Machine-learning estimates for real and hypothetical materials (not simulated directly).

a-Hf–Ti–Sc–O (27.4 at.% Hf, 3.7 at.% Ti, 2.7 at.% Sc and 66.2 at.% O) by ML-r2SCAN+rVV10 (remark: a learned potential made the glass) → elastic modulus 147 GPa
Ag2HgGeTe2S2 (C2, monoclinic), fluorine at the tellurium position by ML-r2SCAN+rVV10 with HSE06 band edges (remark: further charges may be stable) → trap level E_t − E_v (1+/0) 0.9 eV
CaLa2Se3 (P-3m1, trigonal) by ML-r2SCAN → estimated band gap E_g 0.0 eV
a-ZrO2–CoTc interface by ML-r2SCAN (remark: a learned potential made the glass) → unrelaxed work of adhesion 2.5 J m⁻²
(11-22) CaGe3Te3S surface (P31m, trigonal), from the bulk band edges by ML-HSE06 → ionization potential 4.9 eV
a-Y–Si–Al–O (20 at.% Y, 14.8 at.% Si, 2.2 at.% Al and 63 at.% O) by ML-r2SCAN (remark: a learned potential made the glass) → ΔE_form -3.4 eV per atom
MnFeCu6Pd6 (Cmmm, orthorhombic) by ML-r2SCAN → unscreened plasma frequency 4.7 eV
a-GeSiAsTe (atomic ratio Ge:Si:As:Te = 19:16:21:44) by ML-r2SCAN+D3 (remark: a learned potential made the glass) → estimated energy gap excluding band tails 1.1 eV
a-InAsTe (atomic ratio In:As:Te = 10:67:23) by ML-r2SCAN+rVV10 (remark: a learned potential made the glass) → density (d) 5.3 g/cc
ZnTe(110) contacted by TaB2 by ML-r2SCAN → specific interface energy γ_i 1.4 J m⁻²
Fe3Au (P4/mmm), (001) surface by ML-r2SCAN → DFT-r2SCAN NH3 adsorption energy -0.6 eV
hexagonal Cr(0001) covered by tetragonal RuO2(101) by ML-r2SCAN+rVV10 (remark: this method failed a lab check) → W_sep 4.9 J m⁻²
BaSrPb2Sn2 (P2/m, monoclinic) by ML-r2SCAN+rVV10 → G 20 GPa
Pa2CuAu3 (Fmmm), (103) surface by ML-r2SCAN → E_vac − E_F 3.7 eV
a-HfO2–crystalline Sc3Hf interface by ML-r2SCAN (remark: a learned potential made the glass) → unrelaxed work of adhesion 4.4 J m⁻²
CsNa4LiLu10O18 (C2/m, monoclinic), strontium at the cesium position by ML-r2SCAN with HSE06 band edges (remark: further charges may be stable) → trap level E_t − E_v (0/1−) 5.1 eV
β-Al0.25In0.5Ga1.25O3/β-In0.25Ga1.75O3 on β-Ga2O3(001) by an ML model of a dielectric-dependent hybrid + spin-orbit coupling (remark: this method failed a lab check) → valence-band edge of β-Al0.25In0.5Ga1.25O3 above that of β-In0.25Ga1.75O3 0.2 eV
BaTa2O6 (barium metatantalate) (R32, rhombohedral), (21-31) surface by ML-r2SCAN → surface energy γ 1.0 J m⁻²
(001) CaSr2O3 surface (Immm, orthorhombic), from the bulk band edges by ML-HSE06 → ionization potential 4.6 eV
Mg14AgSn (P4/mmm) by ML-r2SCAN → E_form 0.0 eV per atom
CeTaO6 (P4/nmm, tetragonal) by ML-HSE06, on the structure from r2SCAN+U → electronic dielectric constant 4.4
C6Se2F12 (P21/c), (30-2) surface by ML-r2SCAN+rVV10 → surface energy γ 0.1 J m⁻²
Na10EuSb12 (I-43m, cubic) by ML-r2SCAN → G 10 GPa
Sr3Mg9In12Ir8 (P4bm, tetragonal) by ML-r2SCAN → unscreened plasma frequency 3.2 eV